# Learned estimates of DFT results for materials that may not exist (not calculations)

When Li$_{2}$AsP (Imm2) is calculated with ML-r2SCAN, the plasma frequency is 3.2 eV.